Q: What does ML-DD-r2SCANH with spin-orbit coupling give for Tl3Ag2Ge2AsO10 in P-1?
A: The estimated band gap is 3.6 eV.

Task: estimate the ML-r²SCAN result for the crystalline Ti/HfSiO4 interface, with 2 interfacial O atoms per nm² (remark: a learned potential made the glass; this method failed a lab check).
Answer: effective work function 3.9 eV

Task: estimate the ML-r²SCAN result for the (0001) surface of Ba6Ru3O14 in P3.
Answer: work function 2.7 eV

Q: What does ML-r2SCAN+rVV10 give for ML WS2 on a TiS2 electrode?
A: The unrelaxed work of separation is 0.3 J/m².

Q: What does ML-HSE06 with spin–orbit coupling give for InAs0.5625P0.4375/Hg0.5Zn0.5Se on GaAs(001) (remark: this method failed a lab check)?
A: The hole barrier from the first layer into the second is 0.4 eV.

Q: What does ML-HSE06 give for H12C15BrN7O5 in Cc?
A: The estimated band gap is 2.9 eV.

Task: estimate the ML-r2SCAN+rVV10 result for a (110)-oriented surface of Ga2SiTe5 in Cmc21.
Answer: ionization potential 5.2 eV

Q: What does ML-r2SCAN+rVV10 with HSE06 band edges give for Fm-3m Na2Se(111) with a P63/mmc BaNiO3(10-10) overlayer?
A: The valence offset (film less substrate) is -1.6 eV.

Task: estimate the ML-HSE06 with spin–orbit coupling result for Cd0.0625Mg0.9375Se0.9375Te0.0625/InAlAs (68.75% In), pseudomorphic on GaAs(110) (remark: this method failed a lab check).
Answer: electron barrier from the first layer into the second -0.4 eV

Task: estimate the ML-r²SCAN result for a VN/Cd2SeTe(110) Schottky contact.
Answer: interface energy 0.8 J/m²

Q: What does ML-r²SCAN give for Ca8Rh2Pd in Cm?
A: The shear modulus is 14 GPa.

Task: estimate the ML-HSE06 result for a (100)-oriented surface of CaLa2Sc10O19 in C2 (from the bulk band edges).
Answer: ionization potential 5.9 eV

Task: estimate the ML-r2SCAN+rVV10 result for amorphous tantalum-arsenic-antimony-selenium (5 at.% Ta, 6 at.% As, 20 at.% Sb and 69 at.% Se) (remark: a learned potential made the glass).
Answer: Young's modulus 19 GPa

Q: What does ML-HSE06 give for a-Ge2SiS7 (remark: a learned potential made the glass)?
A: The estimated gap without tail states is 3.2 eV.

Q: What does ML-r²SCAN give for a-Al17.4Ti15.2Si3.6O63.8 (remark: a learned potential made the glass)?
A: The estimated gap with tail states is 3.0 eV.

Task: estimate the ML-r2SCAN+rVV10 result for the Imm2 SrSi6N8(100)/Pmc21 ScAlN2(110) [wurtzite (10-10)] interface, coincidence cell 3 (remark: this method failed a lab check).
Answer: work of separation 2.7 J/m²

Task: estimate the ML-r²SCAN result for TiFe2Si27Ni3W2 in Cmcm.
Answer: shear modulus 97 GPa

Task: estimate the ML-r²SCAN result for Mo3Cr3Si2 in R32.
Answer: plasma frequency 4.2 eV

Q: What does ML-HSE06 give for Gd3O4 in P-1?
A: The estimated band gap is 1.3 eV.

Q: What does ML-r²SCAN give for a neutral Zr vacancy in Ni4Zr3O10 in I4/mmm (Zr-rich)?
A: The formation energy is 13.0 eV.

Q: What does ML-r²SCAN give for a (201)-oriented surface of Rb2KBiO3 in Cmme?
A: The surface energy is 0.3 J/m².

Task: estimate the ML-r²SCAN result for a single palladium impurity atom in Os in Pm-3n.
Answer: heat of solution from its element 1.0 eV

Task: estimate the ML-r²SCAN result for BaGa2Si2O8 in C2/c.
Answer: estimated band gap 4.9 eV

Q: What does ML-r²SCAN give for Sr5Ag2Sn in I4/mcm?
A: The bulk modulus is 26 GPa.